Within ML-DFT (r2SCAN), a-Nb27.5Ga1.4O71 (remark: a learned potential made the glass) is found to have a static dielectric constant of 23.
Within ML-r2SCAN+rVV10, ZnIBr (space group Pmmn) is found to have a m_e* of 0.4 m_0.